# Properties predicted by machine learning for possibly hypothetical materials (not calculations)

- CoAgS2 (space group R-3m): ML-r²SCAN ε(0) 12.6
- ZrTe3 (001) [P21/m]/BP (111)B [F-43m] stack: ML-r2SCAN+rVV10 (remark: this method failed a lab check) interface separation energy 0.59 J m⁻²
- C4H9ClO2S(11-1) surface (space group P21/c): ML-r2SCAN+rVV10 VBM depth below vacuum 6.24 eV
- Si0.9375Sn0.0625/Si0.34375Ge0.625Sn0.03125 heterojunction, (110) orientation, at the in-plane lattice constant of Ge: ML-HSE06 with spin–orbit coupling (remark: this method failed a lab check) band offset CBM(Si0.34375Ge0.625Sn0.03125) − CBM(Si0.9375Sn0.0625) 0.33 eV
- PbZr0.25Ge0.75O3/LaAl0.75Sc0.25O3 heterojunction, (001) orientation, at the in-plane lattice constant of KTa0.5Nb0.5O3: an ML model of a dielectric-dependent hybrid with spin–orbit coupling (remark: this method failed a lab check) band offset CBM(LaAl0.75Sc0.25O3) − CBM(PbZr0.25Ge0.75O3) 2.15 eV
- PdK2Cl4(101) surface (space group P4/mmm): ML-r2SCAN+rVV10 surface energy 0.24 J m⁻²
- VSn3Br8 (space group P1): ML-r2SCAN+U+rVV10 m_e* 0.99 m0
- non-crystalline Ti-doped Ga2O3 (21 cation % Ti): an ML model of a learned potential mass per unit volume 4.33 g/cm³
- C9H10AgNO3 (space group P-1), O vacancy: ML-DD-RSH-CAM (remark: further charges may be stable) (1+/0) CTL above the VBM 1.42 eV
- ordered Sn0.875Si0.125O2 (space group C2): ML-HSE06 predicted electronic band gap 2.94 eV
- Pm-3m BaZrO3(110) on Cmc21 Ge2ON2(110): ML-r2SCAN+rVV10 with HSE06 band edges band offset VBM(BaZrO3) − VBM(Ge2ON2) -0.23 eV
- SrSnO3/NaNbO3 heterojunction, (001) orientation, at the in-plane lattice constant of GdScO3: an ML model of a dielectric-dependent hybrid with spin–orbit coupling (remark: this method failed a lab check) band offset VBM(SrSnO3) − VBM(NaNbO3) -0.66 eV
- Li6O2Te (space group C2/c): ML-GW (G₀W₀@r2SCAN) predicted electronic band gap 5.28 eV
- interface between Hf (0001) and Ti-ended Mn5Si3-structured Ti5Si3 (10−11): ML-r2SCAN+rVV10 (remark: this method failed a lab check) work of interfacial separation per unit area 3.73 J m⁻²
- InZnFe6N2(20-1) surface (space group C2/m): ML-r²SCAN surface energy 1.37 J m⁻²
- Hg10Cd3Te14 (space group I4/m): ML-HSEsol predicted electronic band gap 0.08 eV
- Hf5Mn3Ca3Ba5O24 (space group P1): ML-r2SCAN+U effective mass of a hole (m*_h) 3.4 m0
- LaScB12 (space group P4/mmm), (101) surface: ML-r²SCAN work function 4.11 eV
- TcRb2Br6 (space group Fm-3m): ML-r²SCAN ε_∞ (r2SCAN) 3.75
- Mg3Sb2 (10-11) [P-3m1]/BaTiO3 (11-20) [R3m] heterojunction: ML-r2SCAN+rVV10 with HSE06 band edges band offset VBM(Mg3Sb2) − VBM(BaTiO3) 3.58 eV
- amorphous SiO2/HfO2 stack with an oxide layer whose cations are 50% lanthanum and 50% protactinium: ML-r²SCAN (remark: a learned potential made the glass; this method failed a lab check; the HfO2 is largely crystalline) threshold voltage shift ΔV_th -0.347 V
- Ge4(TiO3)2·3H2O(100) surface (space group C2/c): ML-r²SCAN surface energy 0.10 J m⁻²
- Sn2Sr2As3Sb (space group C2), O replacing As, at the defect's most favorable μ limit: ML-r2SCAN+rVV10 with HSE06 band edges (remark: further charges may be stable) E_form (E_F at midgap) 1.85 eV
- CoNAsP(100) surface (space group P212121): ML-r²SCAN VBM depth below vacuum 4.93 eV